ML estimates for possibly hypothetical materials (not simulated directly):

crystal; method; remark; threshold voltage shift [V]
amorphous SiO₂/HfO₂ stack with an oxide layer whose cations are 75% barium and 25% strontium; ML-r2SCAN meta-GGA; "a learned potential made the glass; this method failed a lab check; the HfO2 is largely crystalline"; -1.325
amorphous SiO2/HfO2 with an oxide layer of 75% Nd and 25% Zr; ML-r2SCAN meta-GGA; "a learned potential made the glass; this method failed a lab check; the HfO2 is largely crystalline"; -0.464
amorphous SiO₂/HfO₂ stack with an oxide layer whose cations are 50% neodymium and 50% tungsten; ML-r2SCAN meta-GGA; "a learned potential made the glass; this method failed a lab check; the HfO2 is largely crystalline"; -0.352
amorphous SiO₂/HfO₂ stack with an oxide layer whose cations are 75% thorium and 25% gadolinium; ML-r2SCAN meta-GGA; "a learned potential made the glass; this method failed a lab check; the HfO2 is largely crystalline"; -0.398
amorphous SiO₂/HfO₂ stack with an oxide layer whose cations are 75% beryllium and 25% strontium; ML-r2SCAN meta-GGA; "a learned potential made the glass; this method failed a lab check; the HfO2 is largely crystalline"; -0.315
amorphous SiO₂/HfO₂ stack with an oxide layer whose cations are 75% barium and 25% molybdenum; ML-r2SCAN meta-GGA; "a learned potential made the glass; this method failed a lab check; the HfO2 is largely crystalline"; -1.148
amorphous SiO₂/HfO₂ stack with an oxide layer whose cations are 50% cerium and 50% radium; ML-r2SCAN meta-GGA; "a learned potential made the glass; this method failed a lab check; the HfO2 is largely crystalline"; -0.744
amorphous SiO₂/HfO₂ stack with an oxide layer whose cations are 75% sodium and 25% lanthanum; ML-r2SCAN meta-GGA; "a learned potential made the glass; this method failed a lab check; the HfO2 is largely crystalline"; -1.415